A fitted model's guesses for possibly hypothetical materials:

When F-terminated diamond(001) contacted by CaSi2 is calculated with ML-r2SCAN with HSE06 band edges (remark: this method failed a lab check), the E_c − E_F at the interface is 0.7 eV. We ran ML-r2SCAN, quasi-harmonic to first order on Hf3Ir4Au [P41] and found that its direction-averaged linear expansion coefficient α_L(300 K) computed with the r2SCAN functional is 8 10⁻⁶/K. When amorphous Sb–Te–S (52 at.% Sb, 17 at.% Te and 31 at.% S) is calculated with ML-r2SCAN+rVV10 (remark: a learned potential made the glass), the ΔE_form is -0.1 eV/atom. We ran ML-r2SCAN+rVV10 on RbCa2Br5 [Immm] and found that its heat of formation is -2.2 eV/atom.